Surrogate-model predictions

When Sn(100) with a TaB(001) overlayer is calculated with estimated r2SCAN+rVV10, the separation work is 2.75 J m-2.

We ran estimated r2SCAN+rVV10 on LaFeO3(110) with an In(101) overlayer (remark: this method failed a lab check: work of separation) and found that its separation work is 0.95 J m-2.

When V6C5(0001) with a Cu3Al(100) overlayer is calculated with estimated r2SCAN+rVV10, the separation work is 3.92 J m-2.

We ran estimated r2SCAN+rVV10 on Na3P(0001) with a FeRh(110) overlayer (remark: this method failed a lab check: work of separation) and found that its separation work is 1.26 J m-2.

We ran estimated r2SCAN+rVV10 on Ga2Te5(121) with a VB2(10-12) overlayer (remark: this method failed a lab check: work of separation) and found that its separation work is 2.22 J m-2.

When R-3 La4Ti3O12(0001) on Fd-3m MgAl2O4(111) is calculated with estimated r2SCAN+rVV10, the separation work is 2.99 J m-2.

We ran estimated r2SCAN+rVV10 on Pbcn Rh2O3(100) on P-43m Cu3TaS4(110) and found that its separation work is 1.11 J m-2.

When P21/m NbSe3(001) on Fd-3m Ti2C(110) is calculated with estimated r2SCAN+rVV10, the separation work is 3.68 J m-2.

When NiS(02-21) with a TaSi2(10-10) overlayer is calculated with estimated r2SCAN+rVV10, the separation work is 3.06 J m-2.

We ran estimated r2SCAN+rVV10 on CdO(100) with a MgWO4(11-1) overlayer and found that its separation work is 1.09 J m-2.

When P63/mmc ZrNi3(10-10) on Pm-3m LaMg(110) is calculated with estimated r2SCAN+rVV10, the separation work is 3.29 J m-2.

When RbTbSe2(10-11) with a NdS(100) overlayer is calculated with estimated r2SCAN+rVV10 (remark: this method failed a lab check: work of separation), the separation work is 0.58 J m-2.